Estimated by a model fitted to DFT

According to ML-estimated HSE06 hybrid DFT, the (Sn(Ga) + Na(Zn)) complex in ZnGaInO4 [P2/m, no. 10] (ordered alloy phase) (remark: shallow levels aren't counted) has a donor level (0/+) above Ev of 0.1 eV.
According to surrogate HSE06 hybrid DFT, the (Fe(i) + As(O)) complex in MgO [Fm-3m, no. 225] (remark: shallow levels aren't counted) has a transition level (4+/5+) above Ev of 0.53 eV.
According to estimated HSE06 hybrid DFT, the (Na(i) + F(O)) complex in quartz (SiO2) [P3221, no. 154] (remark: shallow levels aren't counted) has a transition level (0/2+) above Ev of 3.79 eV.
According to ML-estimated HSE06 hybrid DFT, the (Na(Zr) + Ag(Zr)) complex in ordered Hf0.5Zr0.5O2 [Pc, no. 7] (ordered alloy phase) (remark: shallow levels aren't counted) has a double acceptor level (2−/−) above Ev of 1.09 eV.
According to surrogate HSE06 hybrid DFT, Sb on C's site next to interstitial N in C [Fd-3m] (remark: shallow levels aren't counted) has a donor level (0/+) above Ev of 1.91 eV.
According to estimated HSE06 hybrid DFT, the (Ge(Y) + Ag(Y)) complex in C-type Y2O3 (remark: shallow levels aren't counted) has an acceptor level (−/0) above Ev of 1.73 eV.
According to estimated HSE06 hybrid DFT, the (Zr(Hf) + Ta(Si)) complex in hafnon (HfSiO4) (remark: shallow levels aren't counted) has a donor level (0/+) above Ev of 5.34 eV.
At the estimated HSE06 hybrid DFT level, Ge on Si's site next to Sn on Si's site in beta-Si3N4 [P63/m] (remark: shallow levels aren't counted) shows a transition level (2−/0) above Ev of 4.2 eV.
According to ML-HSE06 hybrid DFT, Br on O's site next to N on O's site in Cu2O [Pn-3m] (remark: shallow levels aren't counted) has a donor level (0/+) above Ev of 0.31 eV.
At the estimated HSE06 hybrid DFT level, Ta on Ga's site next to interstitial Be in wurtzite GaN [P63mc] (remark: shallow levels aren't counted) shows a donor level (0/+) above Ev of 3.19 eV.
At the ML-estimated HSE06 hybrid DFT level, the (Ni(i) + Re(Hf)) complex in polar orthorhombic HfO2 [Pca21, no. 29] (remark: shallow levels aren't counted) shows a transition level (4−/3−) above Ev of 5.5 eV.
According to ML-predicted HSE06 hybrid DFT, In on Mo's site next to Ta on Mo's site in 2H-MoS2 [P63/mmc] (remark: shallow levels aren't counted) has a double acceptor level (2−/−) above Ev of 0.35 eV.
At the ML-predicted HSE06 hybrid DFT level, the (Na(Al) + Ag(Al)) complex in θ-Al2O3 (remark: shallow levels aren't counted) shows a donor level (0/+) above Ev of 0.3 eV.
According to estimated HSE06 hybrid DFT, the (Se(N) + Li(B)) complex in h-BN (remark: shallow levels aren't counted) has a double donor level (+/2+) above Ev of 0 eV.
At the ML-estimated HSE06 hybrid DFT level, the (Mn(i) + W(Al)) complex in w-AlN (remark: shallow levels aren't counted) shows an acceptor level (−/0) above Ev of 4.73 eV.
According to surrogate HSE06 hybrid DFT, the (S(C) + Cl(C)) complex in 4H-SiC (remark: shallow levels aren't counted) has a transition level (4+/5+) above Ev of 1.02 eV.
According to estimated HSE06 hybrid DFT, the (O(Ga) + In(Ga)) complex in beta-Ga2O3 [C2/m, no. 12] (remark: shallow levels aren't counted) has a donor level (0/+) above Ev of 2.42 eV.
At the surrogate HSE06 hybrid DFT level, the (W(Ge) + F(O)) complex in argutite (GeO2) (remark: shallow levels aren't counted) shows a triple donor level (2+/3+) above Ev of 2.15 eV.
At the estimated HSE06 hybrid DFT level, the (W(Zr) + Ta(Zr)) complex in m-ZrO2 (remark: shallow levels aren't counted) shows a double acceptor level (2−/−) above Ev of 5.21 eV.
At the surrogate HSE06 hybrid DFT level, the (K(i) + Ta(La)) complex in hexagonal La2O3 [P-3m1, no. 164] (remark: shallow levels aren't counted) shows a double donor level (+/2+) above Ev of 4.32 eV.
At the ML-estimated HSE06 hybrid DFT level, the (Cr(i) + Cl(As)) complex in cubic BAs (remark: shallow levels aren't counted) shows a double donor level (+/2+) above Ev of 0.62 eV.
At the ML-predicted HSE06 hybrid DFT level, the (Mo(Zn) + Lu(Zn)) complex in cubic ZnTe (remark: shallow levels aren't counted) shows an acceptor level (−/0) above Ev of 2.23 eV.
According to ML-estimated HSE06 hybrid DFT, the (Mg(Ce) + La(Ce)) complex in fluorite CeO2 (remark: shallow levels aren't counted) has an acceptor level (−/0) above Ev of 0.86 eV.
According to surrogate HSE06 hybrid DFT, a vacancy of P next to interstitial Li in zinc-blende GaP [F-43m] (remark: shallow levels aren't counted) has a transition level (0/2+) above Ev of 0.78 eV.
According to ML-predicted HSE06 hybrid DFT, interstitial Cu next to interstitial Fe in Si2N2O [Cmc21] (remark: shallow levels aren't counted) has a triple donor level (2+/3+) above Ev of 0.17 eV.
At the ML-HSE06 hybrid DFT level, the (W(In) + I(O)) complex in bixbyite In2O3 [Ia-3, no. 206] (remark: shallow levels aren't counted) shows a triple donor level (2+/3+) above Ev of 2.25 eV.
According to ML-estimated HSE06 hybrid DFT, the (Na(Sn) + Mg(Sn)) complex in cassiterite (SnO2) (remark: shallow levels aren't counted) has a triple acceptor level (3−/2−) above Ev of 1.98 eV.
According to estimated HSE06 hybrid DFT, the (V(Ge) + Te(Ge)) complex in diamond-cubic Ge [Fd-3m, no. 227] (remark: shallow levels aren't counted) has an acceptor level (−/0) above Ev of 0.23 eV.
According to ML-HSE06 hybrid DFT, Ag on Zn's site next to As on O's site in wurtzite ZnO [P63mc] (remark: shallow levels aren't counted) has a transition level (0/2+) above Ev of 1.05 eV.
At the ML-estimated HSE06 hybrid DFT level, the (F(i) + Cu(Zn)) complex in zinc-blende ZnSe [F-43m, no. 216] (remark: shallow levels aren't counted) shows an acceptor level (−/0) above Ev of 0.5 eV.
At the ML-HSE06 hybrid DFT level, the (Co(i) + Bi(Si)) complex in Si-I (remark: shallow levels aren't counted) shows a donor level (0/+) above Ev of 0.83 eV.
According to estimated HSE06 hybrid DFT, the (Na(Al) + Ca(La)) complex in rhombohedral perovskite AlLaO3 (remark: shallow levels aren't counted) has an acceptor level (−/0) above Ev of 0.63 eV.